# Approximate values from a learned model for real and hypothetical materials

According to an ML model of the study of adsorption in HSE06+D4 (starting from r2SCAN's structures), a (100) slab of silver cadmium tin sulfide Ag2CdSnS4 in I-4, No. 82 has a HSE06+D4 adsorption energy of hydrogen of 0.07 eV.

At the ML-RPBE level, a (100) slab of yttrium iron boride YFe2B2 in P-1, No. 2 shows an adsorption energy of atomic hydrogen at the GGA-RPBE level of -0.76 eV.

At the ML-RPBE level, a (110)-oriented intermetallic Ni4Pd2Be5 surface in I4mm, No. 107 shows an adsorption energy of atomic nitrogen at the GGA-RPBE level of -0.54 eV.

At the ML model of the study of adsorption in HSE06+D4 (starting from r2SCAN's structures) level, a (130)-oriented Tm2CuSi2O8 surface in Cm, No. 8 shows a ΔE_ads(OH) at the HSE06-D4 level of 1.02 eV.

At the ML-RPBE level, a (100)-oriented PdGeSb surface in P2_1/c, No. 14 shows an adsorption energy of atomic hydrogen at the GGA-RPBE level of 0.18 eV.

According to ML-RPBE, a (001) slab of rhodium zinc arsenide RhZnAs in P2_1/c, No. 14 has an adsorption energy of atomic nitrogen at the GGA-RPBE level of 1.32 eV.

At the ML-RPBE level, a (110) slab of vanadium sulfide V5S4 in I4/m, No. 87 shows a *CO adsorption energy ΔE from RPBE of -1.02 eV.

At the ML model of the study of adsorption in HSE06 (starting from r2SCAN+rVV10's structures) level, the (110) surface of SrPd2 in I4122 shows an adsorption energy E_ads of S at the HSE06 level of -2.13 eV.

According to an ML model of the study of adsorption in HSE06+D4 (starting from r2SCAN+rVV10's structures), a (101)-oriented Cu2SnOSe2 surface in Imm2, No. 44 has a HSE06+D4 adsorption energy of hydrogen of -0.55 eV.

At the ML model of the study of adsorption in HSE06+D4 (starting from r2SCAN's structures) level, a (11-3)-oriented La4Cd2GaPt6Au surface in C2/m, No. 12 shows a ΔE_ads(CH3) at the HSE06-D4 level of 0.43 eV.

At the ML-BEEF-vdW, on RPBE's structures level, a (20-21)-oriented intermetallic GdZnSn surface in P6_3/mmc, No. 194 shows a ΔE_ads of N* (DFT, BEEF-vdW) of -1.10 eV.

At the ML-BEEF-vdW, on RPBE's structures level, the (111) surface of Ni23B6 in Fm-3m shows a ΔE_ads of O* (DFT, BEEF-vdW) of -0.19 eV.

According to an ML model of the study of adsorption in HSE06+D4 (starting from r2SCAN's structures), a (110)-oriented intermetallic Nb3NiGa surface in P2_13, No. 198 has a ΔE_ads(CO) at the HSE06-D4 level of -3.00 eV.

According to an ML model of the study of adsorption in HSE06 (starting from r2SCAN's structures), the (010) surface of Ag2GeSiSeO3 in Cm has an adsorption energy E_ads of CO calculated with the HSE06 hybrid functional of -0.47 eV.

According to an ML model of the study of adsorption in HSE06+D4 (starting from r2SCAN's structures), the (100) surface of LaAu2Al in Pnma has a ΔE_ads(CO) at the HSE06-D4 level of -1.22 eV.

According to ML-RPBE, a (100)-oriented intermetallic MgPdIn3 surface in P222_1, No. 17 has an adsorption energy of atomic hydrogen at the GGA-RPBE level of 0.19 eV.

According to ML-BEEF-vdW, on RPBE's structures, a (100) slab of molybdenum indium silicide MoInSi in Fdd2, No. 43 has a ΔE_ads of Cl* (DFT, BEEF-vdW) of -1.24 eV.

According to ML-DFT-r2SCAN, a (001)-oriented intermetallic Y5ZrAg7Pd3 surface in P-42m, No. 111 has a ΔE_S* (r2SCAN) of -3.26 eV.

At the ML model of the study of adsorption in HSE06 (starting from r2SCAN's structures) level, the (10-11) surface of Y10InFeAg2 in R32 shows an adsorption energy E_ads of S at the HSE06 level of -3.87 eV.

According to ML-RPBE, a (100) slab of calcium antimonide CaSb in Fm-3m, No. 225 has an adsorption energy of atomic hydrogen at the GGA-RPBE level of 0.18 eV.

According to ML-DFT-r2SCAN, the (110) surface of Ru7IrO16 in Immm has a ΔE_S* (r2SCAN) of -0.26 eV.

At the ML-DFT-r2SCAN level, the (100) surface of La3Ti4InAu2C4 in P42/nnm shows a DFT-r2SCAN CH3 adsorption energy of -0.16 eV.

At the ML-BEEF-vdW, on RPBE's structures level, a (100)-oriented Ni3Sb5Rh2W5 surface in P-43m, No. 215 shows a ΔE_CO* (BEEF-vdW) of -1.70 eV.

At the ML-DFT-r2SCAN level, the (013) surface of Fe3BO6 in Pnma shows a ΔE_H* (r2SCAN) of -1.23 eV.

According to ML-DFT-r2SCAN, the (011) surface of NdPt4Al8 in Pmm2 has a DFT-r2SCAN H2O adsorption energy of -0.94 eV.

According to an ML model of the study of adsorption in HSE06 (starting from r2SCAN's structures), a (0001) slab of lead molybdenum sulfide PbMo4S8 in R-3m, No. 166 has an adsorption energy E_ads of N at the HSE06 level of 1.94 eV.

At the ML model of the study of adsorption in HSE06 (starting from r2SCAN+rVV10's structures) level, a (100)-oriented AlAg9Ge3B2 surface in P4/mcc, No. 124 shows an adsorption energy E_ads of O at the HSE06 level of -0.26 eV.

According to ML-RPBE, a (001)-oriented n = 2 Ruddlesden–Popper Ba3Hf2S7 surface has an adsorption energy of atomic oxygen at the GGA-RPBE level of 1.59 eV.

According to ML-RPBE, a (001)-oriented intermetallic Co3Ga5 surface in P-4n2, No. 118 has an adsorption energy of atomic hydrogen at the GGA-RPBE level of -0.29 eV.

According to an ML model of the study of adsorption in HSE06+D4 (starting from r2SCAN's structures), a (010) slab of iridium palladium hydride IrPdH in Fdd2, No. 43 has a HSE06+D4 adsorption energy of sulfur of -1.98 eV.

At the ML model of the study of adsorption in HSE06 (starting from r2SCAN+rVV10's structures) level, the (100) surface of Al4Sb3P in P-43m shows an adsorption energy E_ads of S at the HSE06 level of -1.13 eV.

According to an ML model of the study of adsorption in HSE06 (starting from r2SCAN's structures), a (105)-oriented intermetallic ScMg2Sn surface in I4/mmm, No. 139 has an adsorption energy E_ads of H at the HSE06 level of -0.64 eV.